ML estimates for known or invented materials

| Formula | Symmetry | Method | Result |
|---|---|---|---|
| C₂₀H₄₄Mg₂N₄ | P-1, no. 2 | ML-r2SCAN+rVV10 | predicted dE_g^dir/d ln V -1.90 eV |
| NaBC4O8 | Cmcm | ML-r2SCAN+rVV10 | predicted dE_g^dir/d ln V 0.75 eV |
| Li6AlGaAs4 | Ibam | ML-HSE06 | electronic polarizability 35.3 Å³ per formula unit |
| tantalum vanadium germanide TaVGe₂ | Immm, no. 71 | ML-r²SCAN | optical reflectivity R at 550 nm 49.5 % |